Compound & Symmetry & Functional & Resistivity ρ at 300 K [uOhm cm] \\
\hline
DyPdAs & Pnma, No. 62 & ML-PBEsol+SOC & 64 \\
Sc$_{3}$P$_{2}$N & P$\bar{3}$m1, No. 164 & ML-DFT-r2SCAN & 28 \\
DyCdGa & P-62m & ML-DFT-r2SCAN & 42 \\
Ti$_{3}$Ir$_{2}$Ga$_{3}$ & P$\bar{6}$2m, No. 189 & ML-DFT-r2SCAN & 43 \\
NiCoIn12 & P-6 & ML-DFT-r2SCAN & 26 \\
HfCu4Al & P-6m2 & ML-DFT-r2SCAN & 23 \\
Ti$_{3}$SbH & Pm$\bar{3}$m, No. 221 & ML-DFT-r2SCAN & 54 \\
Ti$_{6}$AgB$_{8}$C & R3m, No. 160 & ML-DFT-r2SCAN & 19 \\
MnCo$_{2}$Ru & P4/mmm, No. 123 & ML-DFT-r2SCAN & 16 \\
Sc$_{3}$Al$_{10}$NiAu$_{25}$ & P3, No. 143 & ML-DFT-r2SCAN & 32 \\
NdPdSb$_{2}$ & P$\bar{3}$m1, No. 164 & ML-DFT-r2SCAN & 45 \\
Ba$_{8}$ThIn$_{4}$Pd$_{2}$ & Pm, No. 6 & ML-DFT-PBEsol & 202 \\